Estimates, from a fitted model

For each compound: ML-estimated heat conductivity [W/(m K)]; ML-estimated Young's modulus [GPa]
monoclinic MnAsS$_3$ [C2/m, #12] = 2.9 47.9
ZnSnP1.48As0.52 = 3.8 96
ZrCoGe = 7.1 226
GdAl3P2 = 15 104
SnLaBr$_7$ = 0.64 20.1
tetragonal HoOI [P4/nmm, #129] = 3.0 60
Nd$_3$NbSe$_2$Cl$_2$O$_4$ = 1.5 98
Ga$_{0.6}$Al$_{0.4}$SnO$_3$ = 4.6 119
tetragonal Rb$_2$ZnGe$_2$Se$_6$ [I4/mcm, #140] = 0.72 28.7
Hf6CoGe2 = 13 197
Ni$_3$Hf$_3$As$_4$ = 3.3 189
monoclinic Rb$_6$Sb$_4$S$_{25}$ [C2/c, #15] = 0.8 21.7
MgH8C2Cr2N2O4 = 2.2 45.7
Ca2.88Fe0.045Ba0.045Mn0.03Al2Si3O12 = 6.8 259
SnZnNa$_2$Se$_4$ = 0.9 29.5
NaY3S3F4 = 2.0 108
Mg$_3$Rb$_4$F$_{10}$ = 2.9 81
Ho$_2$Sr$_2$O$_5$ = 2.0 153
Rb$_2$SnH$_{12}$Cu$_3$ = 1.2 28.0
Sr3In2P4 = 2.1 74
cubic Cd$_2$Si [Fm$\bar{3}$m, #225] = 10 82
Ge$_{0.78}$Sn$_{0.22}$ = 8 93
InSiSe3 = 1.3 44.5
Pb0.98Eu0.02Se = 1.7 67